{"compound": "bobierrite (Mg3(PO4)2·8H2O)", "method": "ML-r²SCAN+rVV10", "ΔH_f [eV/atom]": -1.73}